ML-r²SCAN predicts that HfIn/amorphous HfO$_{2}$, interfacial oxygen 2 nm⁻² (remark: a learned potential made the glass) has a rigid work of separation of 2.79 J m-2.
ML-r²SCAN gives Cd$_{3}$La/amorphous SiO$_{2}$ (remark: a learned potential made the glass) a rigid work of separation of 1.11 J m-2.
ML-r²SCAN gives crystalline Ni$_{3}$Ti/amorphous Al$_{2}$O$_{3}$ (remark: a learned potential made the glass) a rigid work of separation of 2.98 J m-2.
ML-r²SCAN gives VCr on amorphous Al2O3 (remark: a learned potential made the glass) a rigid work of separation of 2.82 J m-2.
ML-r²SCAN predicts that crystalline NbScN$_{2}$/amorphous Al$_{2}$O$_{3}$ (remark: a learned potential made the glass) has a rigid work of separation of 1.51 J m-2.
ML-r²SCAN gives RuTi on amorphous Al2O3 with 4.5 O/nm² between them (remark: a learned potential made the glass) a rigid work of separation of 3.06 J m-2.
ML-r²SCAN gives La$_{3}$Ru/amorphous Al$_{2}$O$_{3}$ (remark: a learned potential made the glass) a rigid work of separation of 2.77 J m-2.
ML-r²SCAN predicts that Al$_{3}$Zr/amorphous Al$_{2}$O$_{3}$ (remark: a learned potential made the glass) has a rigid work of separation of 1.51 J m-2.
ML-r²SCAN gives Ti$_{3}$Nb/amorphous HfO$_{2}$ (remark: a learned potential made the glass) a rigid work of separation of 4.01 J m-2.
ML-r²SCAN predicts that CuIn/amorphous ZrO$_{2}$ (remark: a learned potential made the glass) has a rigid work of separation of 0.41 J m-2.
ML-r²SCAN gives Ta$_{3}$Sc/amorphous Al$_{2}$O$_{3}$ (remark: a learned potential made the glass) a rigid work of separation of 3.73 J m-2.
ML-r²SCAN predicts that largely disordered Sc$_{3}$Ni/amorphous Al$_{2}$O$_{3}$ (remark: a learned potential made the glass) has a rigid work of separation of 4.47 J m-2.
ML-r²SCAN predicts that crystalline WZrC$_{2}$/amorphous Al$_{2}$O$_{3}$ (remark: a learned potential made the glass) has a rigid work of separation of 1.44 J m-2.
ML-r²SCAN gives crystalline CrNb/amorphous Al$_{2}$O$_{3}$, interfacial oxygen 4.5 nm⁻² (remark: a learned potential made the glass) a rigid work of separation of 2.27 J m-2.
ML-r²SCAN predicts that crystalline FeN on amorphous SiO2 (remark: a learned potential made the glass) has a rigid work of separation of 0.75 J m-2.
ML-r²SCAN predicts that LaSr/amorphous SiO$_{2}$ (remark: a learned potential made the glass) has a rigid work of separation of 3.03 J m-2.
ML-r²SCAN predicts that Ta$_{3}$Tl/amorphous SiO$_{2}$ (remark: a learned potential made the glass) has a rigid work of separation of 0.65 J m-2.
ML-r²SCAN gives TaRu/amorphous ZrO$_{2}$ (remark: a learned potential made the glass) a rigid work of separation of 3.26 J m-2.
ML-r²SCAN gives NbAu on amorphous SiO2 (remark: a learned potential made the glass) a rigid work of separation of 0.32 J m-2.
ML-r²SCAN gives crystalline Mo$_{3}$NbC$_{4}$/amorphous HfO$_{2}$, interfacial oxygen 7 nm⁻² (remark: a learned potential made the glass) a rigid work of separation of 2.62 J m-2.
ML-r²SCAN gives Ti$_{3}$Pb/amorphous HfSiO$_{4}$ (remark: a learned potential made the glass) a rigid work of separation of 1.10 J m-2.
ML-r²SCAN predicts that Pt$_{3}$Y/amorphous HfO$_{2}$ (remark: a learned potential made the glass) has a rigid work of separation of 2.53 J m-2.
ML-r²SCAN gives Zn$_{3}$Mg/amorphous HfO$_{2}$ (remark: a learned potential made the glass) a rigid work of separation of 1.68 J m-2.
ML-r²SCAN gives CoZr/amorphous ZrO$_{2}$, interfacial oxygen 4.5 nm⁻² (remark: a learned potential made the glass) a rigid work of separation of 3.83 J m-2.